Surrogate-model predictions

{"compound": "NbRh3 (110) deposited on Pd2Si (10-10)", "method": "ML-estimated r2SCAN+rVV10", "W_sep [J m⁻²]": 3.91}